| compound | functional | remark | work of adhesion W$_{ad}$ for rigid separation [J/m2] |
|---|---|---|---|
| film of crystalline Ta$_{3}$WN$_{4}$ on amorphous Al$_{2}$O$_{3}$, with 2 O/nm² at the interface | ML-DFT (r2SCAN) | a learned potential made the glass | 1.64 |
| Mg3Y on amorphous Al2O3 | ML-DFT (r2SCAN) | a learned potential made the glass | 2.01 |
| film of IrPt on amorphous SiO$_{2}$ | ML-DFT (r2SCAN) | a learned potential made the glass | 0.39 |
| film of AlIr on amorphous HfO$_{2}$ | ML-DFT (r2SCAN) | a learned potential made the glass | 2.65 |
| film of crystalline TiZrC$_{2}$ on amorphous HfO$_{2}$ | ML-DFT (r2SCAN) | a learned potential made the glass | 1.78 |
| film of largely disordered Al$_{3}$Pt on amorphous SiO$_{2}$ | ML-DFT (r2SCAN) | a learned potential made the glass | 1.22 |
| film of CrTa on amorphous Al$_{2}$O$_{3}$ | ML-DFT (r2SCAN) | a learned potential made the glass | 2.83 |
| film of W$_{3}$Pd on amorphous ZrO$_{2}$ | ML-DFT (r2SCAN) | a learned potential made the glass | 2.43 |
| film of AlNb on amorphous ZrO$_{2}$, with 2 O/nm² at the interface | ML-DFT (r2SCAN) | a learned potential made the glass | 2.98 |
| film of crystalline NbTiC$_{2}$ on amorphous HfO$_{2}$, with 2 O/nm² at the interface | ML-DFT (r2SCAN) | a learned potential made the glass | 3.13 |
| film of largely disordered HfY on amorphous HfO$_{2}$ | ML-DFT (r2SCAN) | a learned potential made the glass | 4.27 |
| Pd3Ni on amorphous Al2O3 | ML-DFT (r2SCAN) | a learned potential made the glass | 1.22 |
| film of ZnFe on amorphous Al$_{2}$O$_{3}$ | ML-DFT (r2SCAN) | a learned potential made the glass | 0.80 |
| crystalline NbPt on amorphous ZrO2 | ML-DFT (r2SCAN) | a learned potential made the glass | 3.64 |
| film of Pt$_{3}$Sb on amorphous ZrO$_{2}$ | ML-DFT (r2SCAN) | a learned potential made the glass | 0.61 |
| film of crystalline NbPd on amorphous ZrO$_{2}$ | ML-DFT (r2SCAN) | a learned potential made the glass | 3.11 |
| film of La$_{3}$Bi on amorphous ZrO$_{2}$ | ML-DFT (r2SCAN) | a learned potential made the glass | 3.44 |
| film of Ta$_{3}$Mo on amorphous HfO$_{2}$ | ML-DFT (r2SCAN) | a learned potential made the glass | 3.27 |
| film of Pt$_{3}$Re on amorphous Al$_{2}$O$_{3}$, with 7 O/nm² at the interface | ML-DFT (r2SCAN) | a learned potential made the glass | 1.82 |
| crystalline TcC on amorphous Al2O3 | ML-DFT (r2SCAN) | a learned potential made the glass | 1.10 |
| Bi on amorphous ZrO2 | ML-DFT (r2SCAN) | a learned potential made the glass | 0.17 |
| film of OsSb on amorphous ZrO$_{2}$, with 7 O/nm² at the interface | ML-DFT (r2SCAN) | a learned potential made the glass | 1.77 |
| film of GaZr on amorphous Al$_{2}$O$_{3}$ | ML-DFT (r2SCAN) | a learned potential made the glass | 1.70 |
| film of CoHf on amorphous HfO$_{2}$ | ML-DFT (r2SCAN) | a learned potential made the glass | 3.55 |
| film of crystalline Ni$_{3}$V on amorphous ZrO$_{2}$ | ML-DFT (r2SCAN) | a learned potential made the glass | 2.98 |
| film of crystalline W$_{3}$NiN$_{4}$ on amorphous Al$_{2}$O$_{3}$, with 4.5 O/nm² at the interface | ML-DFT (r2SCAN) | a learned potential made the glass | 3.20 |
| film of crystalline V$_{3}$Hf on amorphous HfO$_{2}$, with 4.5 O/nm² at the interface | ML-DFT (r2SCAN) | a learned potential made the glass | 3.35 |
| film of In$_{3}$Hf on amorphous SiO$_{2}$ | ML-DFT (r2SCAN) | a learned potential made the glass | 0.14 |
| film of La on amorphous SiO$_{2}$ | ML-DFT (r2SCAN) | a learned potential made the glass | 3.04 |
| film of crystalline HfWC$_{2}$ on amorphous HfSiO$_{4}$ | ML-DFT (r2SCAN) | a learned potential made the glass | 1.34 |
| film of largely disordered Al$_{3}$Ni on amorphous Al$_{2}$O$_{3}$ | ML-DFT (r2SCAN) | a learned potential made the glass | 1.80 |
| film of largely disordered AlPd on amorphous Al$_{2}$O$_{3}$, with 4.5 O/nm² at the interface | ML-DFT (r2SCAN) | a learned potential made the glass | 3.33 |